Approximate values from a learned model for known or invented materials.

At the ML-r²SCAN+U and HSE06 level, Ge1 O4 Ti1 (Pmn21) shows a high-frequency relative permittivity of 5.0.

At the ML-r²SCAN level, Ac3Bi5O8Br4Cl4 (P-31c) shows an ε_elec from r2SCAN of 4.6.